Surrogate-model predictions

Crystal & Method & Remark & Interface separation energy [J/m^2] \\
\hline
Fd-3m YPt2(100) on Fd-3m LaPt2(100) & surrogate r2SCAN+rVV10 & - & 4 \\
P6/mmm YSi2(11-20) on F-43m CuBr(110) & surrogate r2SCAN+rVV10 & this method failed a lab check: work of separation & 1 \\
tetragonal Zr$_{3}$Si(100)/hexagonal Ta$_{2}$GaC(0001) interface & surrogate r2SCAN+rVV10 & - & 4 \\
P63/mmc Os(0001) on I4/mcm Hf2Si(101) & surrogate r2SCAN+rVV10 & - & 4.5 \\
hexagonal NbN(10$\bar{1}$1)/hexagonal Si$_{3}$N$_{4}$(10$\bar{1}$0) interface & surrogate r2SCAN+rVV10 & this method failed a lab check: work of separation & 4.3 \\
cubic Laves phase ZrW$_{2}$(110)/hexagonal GaN(11$\bar{2}$0) interface & surrogate r2SCAN+rVV10 & this method failed a lab check: work of separation & 3.3 \\
orthorhombic LaGaO$_{3}$(110)/rhombohedral ZnSnF$_{6}$(01$\bar{1}$2) interface & surrogate r2SCAN+rVV10 & - & 0.7 \\
bcc K(110)/cubic Cu$_{3}$Au(110) interface & surrogate r2SCAN+rVV10 & - & 1.3 \\
Fm-3m InTe(100) on P4/nmm BiOF(001) & surrogate r2SCAN+rVV10 & this method failed a lab check: work of separation & 0.4 \\
P63/mcm Y5Ge3(10-10) on C2/m HgCdO2(100) & surrogate r2SCAN+rVV10 & this method failed a lab check: work of separation & 4 \\
P42/mnm CrO2(101) on I-42d ZnSnP2(101) & surrogate r2SCAN+rVV10 & this method failed a lab check: work of separation & 1.1 \\
cubic VN(100)/trigonal BaMg$_{2}$P$_{2}$(10$\bar{1}$1) interface & surrogate r2SCAN+rVV10 & this method failed a lab check: work of separation & 0.9 \\
cubic Ir(110)/tetragonal MgF$_{2}$(110) interface & surrogate r2SCAN+rVV10 & this method failed a lab check: work of separation & 0.7 \\
fcc Au(111)/orthorhombic ScGe$_{2}$(021) interface & surrogate r2SCAN+rVV10 & - & 2.1 \\
hexagonal LaCu$_{2}$(0001)/cubic Nb$_{3}$Ge(111) interface & surrogate r2SCAN+rVV10 & - & 3.9 \\
Pm-3m Pd3Sn(100) on Fm-3m LiI(100) & surrogate r2SCAN+rVV10 & this method failed a lab check: work of separation & 1 \\